NiRhTe6 (R-3) by ML-r2SCAN => ε_2 at 1.25 eV excluding the intraband (Drude) term 45.4
NpNi3 (I4/mmm) by ML-r2SCAN => ε_2 at 1.25 eV excluding the intraband (Drude) term 36.0
WGaInTi5 (P42/mnm, tetragonal) by ML-r2SCAN => ε_2 at 1.25 eV excluding the intraband (Drude) term 32.9
AlCu5Sb3 (P63/mcm, hexagonal) by ML-r2SCAN => ε_2 at 1.25 eV excluding the intraband (Drude) term 45.2
SnPt4B (P2/m, monoclinic) by ML-r2SCAN => ε_2 at 1.25 eV excluding the intraband (Drude) term 26.7
Y6Sm2C (Fm-3m, cubic) by ML-r2SCAN => ε_2 at 1.25 eV excluding the intraband (Drude) term 23.6
AgMg5 (P-62m, hexagonal) by ML-r2SCAN => ε_2 at 1.25 eV excluding the intraband (Drude) term 58.8
Cu4Ga3Ta2Sc2 (P4/mmm, tetragonal) by ML-r2SCAN => ε_2 at 1.25 eV excluding the intraband (Drude) term 28.2
Sn5Rh3In2 (Ibam, orthorhombic) by ML-r2SCAN => ε_2 at 1.25 eV excluding the intraband (Drude) term 25.9
Si3Sb3Ir8Se4 (P3m1, trigonal) by ML-r2SCAN => ε_2 at 1.25 eV excluding the intraband (Drude) term 15.8
LaZr3 (Pmmn) by ML-r2SCAN => ε_2 at 1.25 eV excluding the intraband (Drude) term 43.7
HfGeRu2 (P4/mmm, tetragonal) by ML-r2SCAN => ε_2 at 1.25 eV excluding the intraband (Drude) term 18.6
Zn5La4Sr (P4/mmm, tetragonal) by ML-r2SCAN => ε_2 at 1.25 eV excluding the intraband (Drude) term 29.4
Zn2S (I4/mmm, tetragonal) by ML-r2SCAN => ε_2 at 1.25 eV excluding the intraband (Drude) term 3.26
Ga6MgEr3Ge (I4/mmm, tetragonal) by ML-r2SCAN => ε_2 at 1.25 eV excluding the intraband (Drude) term 40.1
BiCo3Nb2 (P63/mmc, hexagonal) by ML-r2SCAN => ε_2 at 1.25 eV excluding the intraband (Drude) term 37.6
Fe3Ba (P63/mmc) by ML-r2SCAN => ε_2 at 1.25 eV excluding the intraband (Drude) term 18.6
Sn5Zn4Ga (P4/mmm) by ML-r2SCAN => ε_2 at 1.25 eV excluding the intraband (Drude) term 40.8
ZnRh2La3 (P2/m, monoclinic) by ML-r2SCAN => ε_2 at 1.25 eV excluding the intraband (Drude) term 26.7
Ga2Hf3Sc3 (Cmcm, orthorhombic) by ML-r2SCAN => ε_2 at 1.25 eV excluding the intraband (Drude) term 32.1
CrVCa2Sb6 (P42/nnm, tetragonal) by ML-r2SCAN => ε_2 at 1.25 eV excluding the intraband (Drude) term 26.3
Pd10NiY2 (I4/mmm, tetragonal) by ML-r2SCAN => ε_2 at 1.25 eV excluding the intraband (Drude) term 29.7
La15Zr2Sn4As3S6 (P1) by ML-r2SCAN+rVV10 => ε_2 at 1.25 eV excluding the intraband (Drude) term 14.0
ScTi2Co9 (Pc) by ML-r2SCAN => ε_2 at 1.25 eV excluding the intraband (Drude) term 40.7
NiCu6Ti2Ca3 (Cmm2, orthorhombic) by ML-r2SCAN => ε_2 at 1.25 eV excluding the intraband (Drude) term 26.2
GaCuCoHf (F-43m, cubic) by ML-r2SCAN => ε_2 at 1.25 eV excluding the intraband (Drude) term 31.4
Y2Ti5Zn4 (Fmmm) by ML-r2SCAN => ε_2 at 1.25 eV excluding the intraband (Drude) term 31.5
MoCo2Pt (I-4m2) by ML-r2SCAN => ε_2 at 1.25 eV excluding the intraband (Drude) term 40.7
LiNi4Mn3 (C2/m, monoclinic) by ML-r2SCAN => ε_2 at 1.25 eV excluding the intraband (Drude) term 28.0
Y3ZnTe2 (Immm) by ML-r2SCAN+rVV10 => ε_2 at 1.25 eV excluding the intraband (Drude) term 14.7
MnV5Cu7Mo5W2 (C2/m) by ML-r2SCAN => ε_2 at 1.25 eV excluding the intraband (Drude) term 46.6
AsCoPdIn (P63/m, hexagonal) by ML-r2SCAN => ε_2 at 1.25 eV excluding the intraband (Drude) term 29.5